Machine-learning estimates, not calculations

Crystal; Symmetry; Case; Functional; Result
cubic MgO (magnesia); Fm-3m; pair made of a Ba-for-Mg substitution and a Ti-for-Mg substitution (Ba_Mg–Ti_Mg); surrogate HSE06; complex binding energy (positive if bound) for (Ba_Mg-Ti_Mg)^{+1} formed from Ba_Mg^{0} + Ti_Mg^{+1} 0.17 eV
3C-SiC; F-43m; Al on Si's site next to Cd on C's site; ML-estimated HSE06; complex binding energy (positive if bound) for neutral pair from neutral constituents 1.67 eV
diamond cubic Si; Fd-3m; interstitial Li next to interstitial Ni; ML-predicted HSE06; complex binding energy (positive if bound) for (Li_i-Ni_i)^{+1} formed from Li_i^{+1} + Ni_i^{0} 0.08 eV
2H-tungsten disulphide; -; pair made of a La-for-W substitution and a Sn-for-W substitution (La_W–Sn_W); estimated HSE06; complex binding energy (positive if bound) for neutral pair from neutral constituents 0.81 eV
wurtzite gallium(III) nitride; P63mc; pair made of a Fe interstitial and a Ni interstitial (Fe_i–Ni_i); ML-predicted HSE06; complex binding energy (positive if bound) for neutral pair from neutral constituents 0.41 eV
sapphire (aluminium oxide); -; pair made of a N-for-O substitution and a P-for-O substitution (N_O–P_O); ML-predicted HSE06; complex binding energy (positive if bound) for neutral pair from neutral constituents 1.66 eV
monoclinic ordered Hf0.5Zr0.5O2; Pc; pair made of a La-for-Zr substitution and a Sr-for-Zr substitution (La_Zr–Sr_Zr), ordered arrangement of the alloy atoms; ML-predicted HSE06; complex binding energy (positive if bound) for (La_Zr-Sr_Zr)^{-3} formed from La_Zr^{-1} + Sr_Zr^{-2} -0.28 eV
diamond-cubic germanium; -; pair made of Be on a lattice site and a Be interstitial (Be_Ge–Be_i); ML-predicted HSE06; complex binding energy (positive if bound) for n-type limit, EF = Ec 0.93 eV
zinc blende gallium(III) arsenide; -; pair made of an Al-for-Ga substitution and a Ca-for-Ga substitution (Al_Ga–Ca_Ga); ML-estimated HSE06; complex binding energy (positive if bound) for (Al_Ga-Ca_Ga)^{-1} formed from Al_Ga^{0} + Ca_Ga^{-1} 0.01 eV
2H-aluminum nitride; -; pair made of a Li-for-Al substitution and the N self-interstitial (Li_Al–N_i); surrogate HSE06; complex binding energy (positive if bound) for n-type limit, EF = Ec -1.94 eV
monoclinic zirconium oxide; P21/c; pair made of a Ba-for-Zr substitution and a Mg-for-Zr substitution (Ba_Zr–Mg_Zr); ML-HSE06; complex binding energy (positive if bound) for (Ba_Zr-Mg_Zr)^{-4} formed from Ba_Zr^{-2} + Mg_Zr^{-2} -0.26 eV
hexagonal boron nitride; -; pair made of a Be-for-B substitution and a P-for-N substitution (Be_B–P_N); ML-predicted HSE06; complex binding energy (positive if bound) for (Be_B-P_N)^{+2} formed from Be_B^{0} + P_N^{+2} 3.22 eV